{"compound": "Mg1 Se2 Zn1", "space_group": "R3m", "system": "aluminum atom occupying a zinc lattice site (Al_Zn)", "method": "ML-HSE06", "remark": "further charges may be stable", "transition level below conduction band (+1/0) [eV]": 0.0}
{"compound": "Y3Mn3Cu5Ni10", "space_group": "P6mm", "method": "ML-r2SCAN", "reflectance (633 nm) [%]": 61}
{"compound": "Fr1 Ni1 P1 Se4", "space_group": "I4/mcm", "method": "ML-r²SCAN+rVV10 shifted to the HSE06 gap", "predicted onset above band gap [eV]": 0.44}
{"compound": "Ag2 Be1 S4 Sn1", "space_group": "I-42m", "method": "ML-HSE06", "predicted least direct gap with spin-orbit coupling [eV]": 1.4}
{"compound": "Au1 Ni1 Si1 Sr1", "space_group": "P-6m2", "method": "ML-r2SCAN", "daylight through a 10 nm film [%]": 45}
{"compound": "H10 In10 N4", "space_group": "P6mm", "method": "ML-r²SCAN+rVV10", "elastic constant (C44) [GPa]": 16}
{"compound": "Ca1 S2 Sn1", "space_group": "P4/mmm", "method": "ML-r²SCAN+rVV10", "longitudinal sound speed [km/s]": 5.3}
{"compound": "B3 Ti2", "space_group": "Cmcm", "method": "ML-r2SCAN", "Young's modulus [GPa]": 535}
{"compound": "SrEu(CO2)Cl2", "space_group": "P2/c", "method": "ML-r²SCAN shifted to the HSE06 gap + spin-orbit coupling", "predicted onset above band gap [eV]": 0.06}
{"compound": "Ho2Lu3H5Br6O4", "space_group": "R3m", "method": "ML-r²SCAN+rVV10", "remark": "4f levels left out", "predicted least direct gap with spin-orbit coupling [eV]": 3.6}
{"compound": "Ca1 Mn3 Nb2 O9", "space_group": "P63/m", "method": "ML-r2SCAN", "vibrational free energy (200 K) [meV/atom]": 50}
{"compound": "Co1 Sr1", "space_group": "Pnma", "method": "ML-r2SCAN", "interband ε2 (1.25 eV)": 16}
{"compound": "Au2 La2 Pd15", "space_group": "R-3m", "method": "ML-r2SCAN", "interband ε2 (1.25 eV)": 30}
{"compound": "Cr2 Li1 O8 Y1", "space_group": "I-4m2", "method": "ML-r2SCAN", "predicted least direct gap [eV]": 2.5}
{"compound": "Sn4 Sr5", "space_group": "C2/m", "method": "ML-r2SCAN", "interband ε2 (0.75 eV)": 7}
{"compound": "Mo1 Ni9 W2", "space_group": "P4/mmm", "method": "ML-r2SCAN", "interband ε2 (2 eV)": 38}
{"compound": "Ga1 In1 Na2 Sn4", "space_group": "I-42d", "method": "ML-r2SCAN", "size of hydrostatic d [pC/N]": 0.0}
{"compound": "Ag1 P1 Sr1", "space_group": "P-62m", "system": "neutral missing phosphorus atom (v_P), P-rich", "method": "ML-r2SCAN", "unrelaxed formation energy [eV]": 2.6}
{"compound": "Ag2 Au4 Rh2 Ru4 Sc1", "space_group": "P21/m", "method": "ML-r2SCAN", "lowest plasma frequency [eV]": 2.7}
{"compound": "SrCa2BiAs", "space_group": "P4mm", "method": "ML-r²SCAN shifted to the HSE06 gap + spin-orbit coupling", "onset of direct absorption at 10 per μm [eV]": 2.1}
{"compound": "TaCo3Al4", "space_group": "P4/mmm", "method": "ML-r2SCAN", "vibrational free energy (50 K) [meV/atom]": 48}
{"compound": "Ag2 Ba1 Ge1 O2 Se2", "space_group": "Fmm2", "method": "ML-r²SCAN+rVV10 shifted to the HSE06 gap", "efficiency of an ideal solar cell 0.5 μm thick by direct absorption [%]": 9}
{"compound": "Ba1 In4 Ir1 Ti2 Zn3", "space_group": "P3m1", "method": "ML-r2SCAN", "hydrostatic bulk modulus [GPa]": 68}
{"compound": "Ga4 Pt3 Sr2 Zn1", "space_group": "P-4m2", "method": "ML-r2SCAN", "least unscreened plasma energy over polarisations [eV]": 3.4}
{"compound": "Mg1 Mn8 O30 Te10", "space_group": "P212121", "method": "ML-r²SCAN+U", "distance to the next valence band of its spin [eV]": 0.01}
{"compound": "Ge2 Mn1 Zr6", "space_group": "P-3", "method": "ML-r2SCAN", "Curie Weiss temperature [K]": 444}
{"compound": "Ca2 Ga3 Ge2", "space_group": "C2/m", "method": "ML-r2SCAN", "reflectance (633 nm) [%]": 57}
{"compound": "C4H10N4O6", "space_group": "P21/c", "method": "ML-r²SCAN+rVV10 shifted to the HSE06 gap", "direct absorption at 589 nm [per μm]": 0}
{"compound": "Au2 Si2 Tb1", "space_group": "I4/mmm", "method": "ML-r2SCAN", "interband ε2 (1.25 eV)": 23}
{"compound": "C3 Cr2 O6", "space_group": "R-3c", "method": "ML-r²SCAN and HSE06", "highest polar longitudinal frequency [cm-1]": 1820}
{"compound": "SrGe(BO3)2", "space_group": "R-3", "method": "ML-r²SCAN + spin-orbit coupling", "r2SCAN gap with the coupling [eV]": 5.4}
{"compound": "Al3 Ce3 Cr8 N9", "space_group": "P63/mmc", "method": "ML-r2SCAN", "largest spin moment within a sphere [μB]": 2.1}